Neural-network predictions for known or invented materials (not calculations).

We ran ML-r2SCAN shifted to the HSE06 gap on YRbCO$_{4}$ (P2$_{1}$/m) and found that its constringence is 59.8. We ran ML-r2SCAN shifted to the HSE06 gap on Sc5O4(SeO3)2Cl3 (C2/m) and found that its constringence is 35.8. We ran ML-r2SCAN shifted to the HSE06 gap on WRh$_{2}$Al$_{10}$Ba$_{4}$O$_{25}$ (Cmc2$_{1}$) and found that its constringence is 36.2. We ran ML-r2SCAN+rVV10 shifted to the HSE06 gap on NaC$_{6}$H$_{3}$O$_{5}$N$_{2}$·H$_{2}$O (C2) and found that its constringence is 11.3. We ran ML-r2SCAN+rVV10 shifted to the HSE06 gap on Ac$_{3}$CeNa$_{4}$O$_{8}$ (R$\bar{3}$m) and found that its constringence is 39.8. We ran ML-r2SCAN shifted to the HSE06 gap on Ag$_{9}$Ga$_{5}$Nb$_{8}$Sr$_{2}$O$_{34}$ (C2/m) and found that its constringence is 20.5. We ran ML-r2SCAN+rVV10 shifted to the HSE06 gap on ordered Ge$_{0.5}$Si$_{0.5}$F$_{3}$ (Fmmm) and found that its constringence is 44.5. When C$_{5}$H$_{9}$N$_{2}$O$_{8}$Tb (C222$_{1}$) is calculated with ML-r2SCAN shifted to the HSE06 gap, the constringence is 54.4. We ran ML-r2SCAN+U shifted to the HSE06 gap on FeCuRbF$_{6}$ (P1) and found that its constringence is 45.8. When FrKAg2Br4 (P-1) is calculated with ML-r2SCAN+rVV10 shifted to the HSE06 gap, the constringence is 25.3. We ran ML-r2SCAN shifted to the HSE06 gap on K2SiCl6 (Fm-3m) and found that its constringence is 46.4. We ran ML-r2SCAN shifted to the HSE06 gap on ordered Sr$_{0.8}$Ca$_{0.2}$F$_{2}$ (I4/m) and found that its constringence is 104.